Estimated by a model fitted to DFT

We ran ML-r2SCAN+rVV10 on R-3m RbLaSe2(10-14) on R3m BaTiO3(11-20) and found that its interfacial work of separation is 0.64 J m-2.
When a strontium(001) coating on Ga-terminated 211 MAX-structured Ti$_{2}$GaC(0001) is calculated with ML-r2SCAN+rVV10 (remark: this method has passed no lab check, and failed one on pairs that react), the interfacial work of separation is 1.62 J m-2.